hexagonal Zr₃Co₂Au₃ (P-62m), gold–zirconium anti-site defect pair, charge: 0 by ML-r2SCAN → formation energy of a pair of neighbouring anti-site defects 1.78 eV
tetragonal Mg₃CdSc₈Se₁₆ (P-4m2) by ML-HSE06 → predicted energy gap 1.91 eV
rhombohedral Au₆Al₈Ga (R-3) by ML-r2SCAN → shear modulus 46.6 GPa
Sn3Ge7O20 (Cmmm) by ML-r2SCAN (remark: without LO-TO splitting) → highest-frequency Γ mode without LO–TO splitting 847 1/cm